Neural-network predictions for known or invented materials.

NiAl(111) grown on Mo(110) by ML-r2SCAN+rVV10 (remark: this method failed a lab check) → work of separation (WoS) 4.3 J m⁻²
P63/mmc C(0001) on C2/m Sc2Si2O7(010) by ML-r2SCAN+rVV10 (remark: this method failed a lab check) → work of separation (WoS) 0.4 J m⁻²
Zr3O(0001) grown on InSb(100), coincidence cell 2 by ML-r2SCAN+rVV10 (remark: this method failed a lab check) → work of separation (WoS) 2.8 J m⁻²
CaZn2P2(0001) grown on rhombohedral InSe(0001) by ML-r2SCAN+rVV10 (remark: this method failed a lab check) → work of separation (WoS) 0.4 J m⁻²
AgInS2(101) grown on hexagonal Si3N4(11-20) by ML-r2SCAN+rVV10 (remark: this method failed a lab check) → work of separation (WoS) 1.7 J m⁻²
Fd-3m PrMg2(111) on I41/amd YSi2(001) by ML-r2SCAN+rVV10 (remark: this method failed a lab check) → work of separation (WoS) 2.4 J m⁻²
Sb(0001) grown on Ru5Si3(010) by ML-r2SCAN+rVV10 (remark: this method failed a lab check) → work of separation (WoS) 2.0 J m⁻²
MgCN2(01-12) grown on SiSe2(100) by ML-r2SCAN+rVV10 (remark: this method failed a lab check) → work of separation (WoS) 0.2 J m⁻²